Estimated by a model fitted to DFT

## AlAs, vacancy on the As sublattice adjacent to an As-on-Al antisite
ML-estimated HSE06 results
remark: shallow levels aren't counted
transition level above valence band (+2/+1): 0.39 eV

## beta-Ga2O3, native O interstitial adjacent to S replacing O
ML-predicted HSE06 results
remark: shallow levels aren't counted
transition level above valence band (0/-2): 3.34 eV

## monoclinic ZrO2, Ta replacing Zr adjacent to Ga replacing O
ML-estimated HSE06 results
remark: shallow levels aren't counted
transition level above valence band (+1/0): 2.91 eV

## CuAu-I ordered GaInAs2 (space group P-4m2), Ta replacing In adjacent to Sn replacing In, an ordered alloy
ML-predicted HSE06 results
remark: shallow levels aren't counted
transition level above valence band (+2/+1): 0.35 eV

## GaN, interstitial Fe adjacent to interstitial Be
surrogate HSE06 results
remark: shallow levels aren't counted
transition level above valence band (+1/0): 3.12 eV

## Si, interstitial Ni adjacent to interstitial F
ML-estimated HSE06 results
remark: shallow levels aren't counted
transition level above valence band (+1/-1): 0.73 eV

## monoclinic HfO2 (space group P21/c), interstitial K adjacent to N replacing O
estimated HSE06 results
remark: shallow levels aren't counted
transition level above valence band (+5/+3): 1.19 eV

## ZrHfO4 (space group Pc), Zn replacing Zr adjacent to Sr replacing Hf, an ordered alloy
surrogate HSE06 results
remark: shallow levels aren't counted
transition level above valence band (-2/-4): 1.94 eV

## wurtzite ZnO (space group P63mc), Ge on Zn's site next to Ge on Zn's site
ML-HSE06 results
remark: shallow levels aren't counted
transition level above valence band (+4/+2): 1.39 eV

## θ-Al2O3 (space group C2/m), interstitial Na adjacent to Ge replacing Al
estimated HSE06 results
remark: shallow levels aren't counted
transition level above valence band (+2/0): 4.45 eV

## GaAs, interstitial Co adjacent to Fe replacing Ga
ML-estimated HSE06 results
remark: shallow levels aren't counted
transition level above valence band (+1/0): 0.13 eV

## AlN, Zr replacing Al adjacent to Zn replacing Al
ML-predicted HSE06 results
remark: shallow levels aren't counted
transition level above valence band (0/-1): 5.08 eV

## low quartz (SiO2), Sc replacing Si adjacent to Hf replacing Si
estimated HSE06 results
remark: shallow levels aren't counted
transition level above valence band (+1/0): 0.63 eV

## C (space group Fd-3m), interstitial O adjacent to a substitutional Be impurity
ML-predicted HSE06 results
remark: shallow levels aren't counted
transition level above valence band (0/-1): 2.61 eV

## Si2N2O (space group Cmc21), Ga on Si's site next to a vacancy of O
estimated HSE06 results
remark: shallow levels aren't counted
transition level above valence band (+1/-1): 2.17 eV

## beta-Si3N4 (space group P63/m), S on N's site next to interstitial O
ML-predicted HSE06 results
remark: shallow levels aren't counted
transition level above valence band (-1/-3): 5.61 eV